Predictions of a model fitted to DFT for known or invented materials

crystal & symmetry & functional & cohesive energy E$_c$ including the spin-orbit interaction [eV atom⁻¹] \\
\hline
tetragonal Cu$_2$BeAlTb$_4$ & I$\bar{4}$2m & ML-r2SCAN+rVV10 & 4.37 \\